compound; symmetry; method; result
AlNi4S4; P-43m; ML-r²SCAN; Im ε_inter at ħω = 0.75 eV 26.0
Au7Rh8AgSr8; P-42m; ML-r²SCAN; localized surface plasmon resonance quality factor −ε1/ε2 at 633 nm 0.22